Machine-learning estimates, not calculations

When orthorhombic TcP3 (100)/hexagonal MoTe2 (0001) is calculated with ML-estimated r2SCAN+rVV10, the work of separation is 0.48 J/m².

When Pm-3m BaNbO3(110) on P63/mmc AgAlO2(10-10) is calculated with ML-estimated r2SCAN+rVV10 (remark: this method failed a lab check: work of separation), the work of separation is 0.94 J/m².

We ran ML-estimated r2SCAN+rVV10 on cubic Fe3Si (110)/tetragonal AlInP2 (100) [zincblende (110)] (remark: this method failed a lab check: work of separation) and found that its work of separation is 2.36 J/m².

When rhombohedral PtTe (0001)/orthorhombic InS (101) is calculated with ML-estimated r2SCAN+rVV10 (remark: this method failed a lab check: work of separation), the work of separation is 0.44 J/m².

We ran ML-estimated r2SCAN+rVV10 on P6/mmm ThNi2(10-11) on P63/mmc Mg(0001) and found that its work of separation is 1.94 J/m².

We ran ML-estimated r2SCAN+rVV10 on trigonal Sb2Te (0001)/W (100) (Im-3m) and found that its work of separation is 2.77 J/m².

When tetragonal PtS (100)/rhombohedral KHoS2 (0001) is calculated with ML-estimated r2SCAN+rVV10, the work of separation is 0.88 J/m².

We ran ML-estimated r2SCAN+rVV10 on tetragonal Nb4N5 (001)/tetragonal V3S (110) and found that its work of separation is 2.41 J/m².

When tetragonal HfH2 (101)/trigonal CaCd2Sb2 (10-11) is calculated with ML-estimated r2SCAN+rVV10 (remark: this method failed a lab check: work of separation), the work of separation is 0.89 J/m².

We ran ML-estimated r2SCAN+rVV10 on P63/mmc NiSb(10-10) on P-3m1 Ag2F(10-10) and found that its work of separation is 1.2 J/m².

When cubic HfRu (100)/orthorhombic Cr3C (011) is calculated with ML-estimated r2SCAN+rVV10, the work of separation is 5.08 J/m².

When cubic TmTl (110)/cubic NdMg2 (100) is calculated with ML-estimated r2SCAN+rVV10, the work of separation is 1.81 J/m².

When hexagonal Tl (0001)/orthorhombic Pd3S (001) is calculated with ML-estimated r2SCAN+rVV10, the work of separation is 2.12 J/m².

When cubic Pt (111)/rhombohedral CaMgC2O6 (10-11) is calculated with ML-estimated r2SCAN+rVV10 (remark: this method failed a lab check: work of separation), the work of separation is 0.58 J/m².

When tetragonal In (110)/tetragonal TaRu (101) is calculated with ML-estimated r2SCAN+rVV10, the work of separation is 2.45 J/m².

When F-43m AlAs(100) on I-42d ZnSnP2(100) is calculated with ML-estimated r2SCAN+rVV10, the work of separation is 1.71 J/m².